Machine-learning estimates, not calculations

Q: What does ML-predicted HSE06 hybrid DFT give for interstitial F next to interstitial vanadium (V, which isn't a vacancy) in diamond cubic Si (Fd-3m)?
A: The pairing energy for Fᵢ[+] + vanadiumᵢ[0] → (Fᵢ–vanadiumᵢ)[+] (isolated defects minus complex) is 1.35 eV.

Task: estimate the ML-predicted HSE06 hybrid DFT result for the B_Si-O_Si associate in 4H-silicon carbide (#186).
Answer: pairing energy for B_Si[−] + O_Si[+] → (B_Si–O_Si)[0] (isolated defects minus complex) 0.98 eV

Q: What does ML-estimated HSE06 hybrid DFT give for the Be_Sn-Crᵢ associate in rutile tin dioxide (#136)?
A: The pairing energy for Be_Sn[2−] + Crᵢ[3+] → (Be_Sn–Crᵢ)[+] (isolated defects minus complex) is 4.16 eV.

Task: estimate the ML-estimated HSE06 hybrid DFT result for Ca on Al's site next to Re on Al's site in alpha-Al2O3 (R-3c).
Answer: pairing energy for Ca_Al[−] + Re_Al[0] → (Ca_Al–Re_Al)[−] (isolated defects minus complex) 0.2 eV

Q: What does surrogate HSE06 hybrid DFT give for Ga on P's site next to interstitial H in zinc-blende InP (F-43m)?
A: The pairing energy for Ga_P[2−] + Hᵢ[+] → (Ga_P–Hᵢ)[−] (isolated defects minus complex) is 1.37 eV.

Task: estimate the surrogate HSE06 hybrid DFT result for the C_N-Oᵢ associate in wurtzite gallium nitride.
Answer: pairing energy for C_N[0] + Oᵢ[0] → (C_N–Oᵢ)[0] (isolated defects minus complex) 1.3 eV

Q: What does ML-predicted HSE06 hybrid DFT give for Fe on Ce's site next to interstitial F in ceria (CeO2) (Fm-3m)?
A: The pairing energy for Fe_Ce[+] + Fᵢ[0] → (Fe_Ce–Fᵢ)[+] (isolated defects minus complex) is 0.69 eV.

Q: What does estimated HSE06 hybrid DFT give for the Cuᵢ-Nᵢ associate in monoclinic hafnium oxide?
A: The pairing energy for Cuᵢ[+] + Nᵢ[+] → (Cuᵢ–Nᵢ)[2+] (isolated defects minus complex) is 0.48 eV.